Rough figures, taken from calculations and perturbed at random

formula & space group & case & theory & remark & ε(+6/+4) referenced to the valence band edge [eV] \\
\hline
HfO2 & Pca21 & C_O-Ti_Hf pair & approximate HSE06 & the host may rearrange around C_O–Ti_Hf(+6); C_O–Ti_Hf(+6) may not be converged; the host may rearrange around C_O–Ti_Hf(+4) & 2.48 \\